Estimated by a model fitted to DFT

LiGaO2(100)/Ce(001) interface; estimated r2SCAN+rVV10 (remark: this method failed a lab check: a work of adhesion's change between two substrates); ideal work of separation 2.4 J/m^2
FeCo(110)/RbDyS2(0001) interface; estimated r2SCAN+rVV10 (remark: this method failed a lab check: work of separation); ideal work of separation 0.4 J/m^2
Ba2ZrS4(001)/trigonal GeO2(10-11) interface; estimated r2SCAN+rVV10; ideal work of separation 1.3 J/m^2
YGe(001)/Fe3Si(110) interface; estimated r2SCAN+rVV10; ideal work of separation 2.3 J/m^2
LaPO4(010)/Cu(001) interface; estimated r2SCAN+rVV10 (remark: this method failed a lab check: a work of adhesion's change between two substrates); ideal work of separation 0.7 J/m^2
Hf2Si(211)/Ac2O3(0001) interface; estimated r2SCAN+rVV10 (remark: this method failed a lab check: work of separation); ideal work of separation 1.6 J/m^2
Ti3B4(001)/Cu2ZnSiS4(110) interface; estimated r2SCAN+rVV10 (remark: this method failed a lab check: work of separation); ideal work of separation 1.8 J/m^2
P63/mmc V2AlC(10-10) on R-3m Bi3Se4(0001); estimated r2SCAN+rVV10; ideal work of separation 1.3 J/m^2